# Surrogate-model predictions for known or invented materials (not first-principles results)

We ran ML-RPBE on the (001) surface of Fe9Pd10Sn8 (space group Cm) and found that its DFT-RPBE CO adsorption energy is -0.7 eV.

We ran ML-r2SCAN on Mg2Hf3(0001) (space group P-3m1) and found that its energy of nitrogen adsorption with the regularized-restored SCAN (r²SCAN) functional is -1.8 eV.